Estimated by a model fitted to DFT

chromium(110)/lanthanum oxyorthosilicate (−101) by ML-estimated r2SCAN+rVV10 (remark: this method failed a lab check: a work of adhesion's change between two substrates) => ideal work of separation (W_sep) 1.5 J/m²
Pnma TiSi(210) on R-3m YOF(0001) by ML-estimated r2SCAN+rVV10 (remark: this method failed a lab check: work of separation) => separation work 0.4 J/m²
tetragonal sodium octafluoroprotactinate(V) (110) covered by cubic cadmium selenide (110) by ML-estimated r2SCAN+rVV10 => separation work 0.3 J/m²
trigonal discandium carbide (0001) covered by bcc chromium(111) by ML-estimated r2SCAN+rVV10 => separation work 2.4 J/m²
cubic MgPd(111) covered by CsCl-type thorium monotelluride (110) by ML-estimated r2SCAN+rVV10 => separation work 2.4 J/m²
orthorhombic Pt2Ge3(201) covered by hexagonal AuSn(10-11) by ML-estimated r2SCAN+rVV10 => separation work 1.7 J/m²
Cmcm ZrSi2(021) on P63/mmc SrCuAs(11-20) by ML-estimated r2SCAN+rVV10 (remark: this method failed a lab check: work of separation) => separation work 1.4 J/m²
tetragonal tellurium dioxide (101) covered by tetragonal TaMoN(001) by ML-estimated r2SCAN+rVV10 (remark: this method failed a lab check: work of separation) => separation work 1.5 J/m²
rhombohedral RbHoO2(10-14) covered by antifluorite sodium oxide (111) by ML-estimated r2SCAN+rVV10 => separation work 0.6 J/m²
cubic CoGa(111) covered by orthorhombic nickel germanide (001) by ML-estimated r2SCAN+rVV10 => separation work 3.4 J/m²
orthorhombic CaAg(001) covered by hexagonal palladium silicide (0001) by ML-estimated r2SCAN+rVV10 => separation work 2.3 J/m²
cubic HfW2(111) covered by monoclinic Nb6C5(11-1) by ML-estimated r2SCAN+rVV10 => separation work 4.4 J/m²